compound & space group & system & functional & remark & result \\
\hline
RaSiN2 & #122 & (110) facet & ML-r2SCAN+rVV10 & - & IP 2.7 eV \\
Ta3Mn5TlS16 & #216 & - & ML-DFT-HSE06 & - & predicted VBM–CBM gap 0.0 eV \\
palladium dioxide (PdO2) & #58 & - & ML-r2SCAN+U+rVV10 & - & compression modulus 207 GPa \\
crystalline VN on amorphous Al2O3 with 4.5 O/nm² between them & - & - & ML-DFT-r2SCAN & a learned potential made the glass; this method failed a lab check & effective metal work function 5.6 eV \\
Ca3Ni7Zn2 & #162 & - & ML-DFT-r2SCAN & - & shear modulus G 46 GPa \\
Bi3InO6 & #206 & - & ML-PBE0 & without LO-TO splitting & top zone-centre optical mode 604 cm-1 \\
Na(110) contact to MgO(100) & - & - & ML-r2SCAN+rVV10 with HSE06 band edges & this method failed a lab check & electron injection barrier 2.4 eV \\
LaBiCu2O2Se2 & P4mm & N on O's site & ML-r2SCAN with HSE06 band edges & further charges may be stable & (0/+1) defect level above the top of the valence band 0.1 eV \\
PdTi6N4 & #63 & (100) facet & ML-DFT-r2SCAN & - & workfunction 3.4 eV \\
TlBrO2 & #152 & - & ML-DFT-r2SCAN & - & static k value 16 \\
BiPd2Te3 & #164 & (10-13) facet & an ML model of the study of adsorption in HSE06 (starting from r2SCAN's structures) & - & E_ads(Cl) from HSE06 -0.1 eV \\
Hf3Sb/amorphous SiO2 gate stack & - & - & ML-DFT-r2SCAN & a learned potential made the glass; this method failed a lab check & effective metal work function 4.0 eV \\
crystalline Hf3NbN4 on amorphous HfO2 with 2 O/nm² between them & - & - & ML-DFT-r2SCAN & a learned potential made the glass & unrelaxed work of separation 4.5 J/m² \\
Al(110) contact to LaYO3(001) & - & - & ML-r2SCAN+rVV10 with HSE06 band edges & this method failed a lab check & electron injection barrier 2.5 eV \\
CoGa3/AlGaAs2(110) stack & - & - & ML-DFT-r2SCAN & - & energy per unit interface area 1.0 J/m² \\
Ta5Al3C & #193 & - & ML-DFT-r2SCAN & - & ΔHf -0.4 eV atom⁻¹ \\